| compound | space group | case | functional | phonon frequency below which 50% of the heat is carried [cm-1] |
|---|---|---|---|---|
| Ta2Zn3As2O13 | P-1, No. 2 | T = 300 K | ML-DFT (r2SCAN) | 51 |
| ZrW2O8 | C2/c, No. 15 | T = 300 K | ML-DFT (r2SCAN) | 52 |